Estimates, from a fitted model

Columns: ML-estimated bulk modulus [GPa]; ML-estimated hardness [GPa]; ML-estimated thermal conductivity [W/mK]; ML-estimated formation enthalpy [eV/atom]; ML-estimated Debye temperature [K]
Ba$_{2}$Y(NiO$_{2}$)$_{4}$ (space group Cmmm): 121, 7.9, 3.38, -2.2, 387
K$_{2}$SnI$_{6}$: 11.4, 0.58, 0.480, -1.0, 106
ScNi$_{3}$Si$_{2}$ (space group P6/mmm): 159, 10, 17.3, -0.73, 515
Ge0.4C0.6: 212, 29, 279, 0.27, 817
As$_{1.7}$P$_{0.3}$O$_{3}$: 21.6, 2.1, 1.92, -1.5, 259
Sn$_{2}$Mo$_{3}$Si$_{4}$: 169, 8, 13.7, -0.30, 552
SrCd$_{0.95}$Zn$_{0.05}$Bi$_{2}$: 36.8, 0.9, 13.7, -0.55, 153
Se4C60: 78, 26, 54, 0.12, 664
Mn$_{2}$SrBi$_{2}$: 37.1, 1.7, 3.30, -0.38, 185
Sr$_{5}$Gd$_{8}$Zn$_{4}$O$_{21}$: 125, 7.4, 1.77, -3.2, 389
Lu$_{4}$Hf$_{3}$O$_{12}$: 172, 12, 2.47, -3.9, 419
Zr$_{3}$Mo$_{0.1}$Ta$_{0.9}$Fe$_{8}$: 170, 10, 11.5, -0.23, 411
Lu$_{2}$Mo$_{3}$O$_{12}$: 53, 4.7, 2.75, -2.6, 300
Ca$_{2}$MnIrO$_{6}$: 180, 11, 3.00, -2.3, 462
Na$_{2}$Cu(CS$_{3}$)$_{2}$: 19.0, 1.3, 1.20, -0.41, 228
TmSI: 25.3, 1.7, 2.06, -2.0, 166
ZnN$_{2}$: 80, 5.9, 7.4, 0.12, 415
Ti$_{2}$V$_{2}$N$_{3}$: 248, 13, 19.4, -1.4, 714
Zn$_{9}$Sb$_{8}$Br$_{10}$O$_{16}$: 30.0, 2.0, 1.44, -1.4, 203
Zn$_{0.96}$Mg$_{0.0024}$Cu$_{0.0276}$Pb$_{0.01}$CO$_{3}$: 126, 4.6, 3.38, -1.7, 523
Kr$_{0.2}$Br$_{0.8}$: 8.7, 0.46, 0.84, -0.04, 109
Ni$_{44}$Fe$_{6}$Mn$_{32}$Al$_{17.94}$Pt$_{0.06}$: 127, 4.1, 17.7, -0.32, 402
Pd$_{2}$Mo$_{3}$As: 245, 7.6, 7.2, -0.20, 364
Cd2.925Ca0.081Ni0.069Al1.71Fe0.19Si3O12: 174, 11, 3.46, -2.7, 578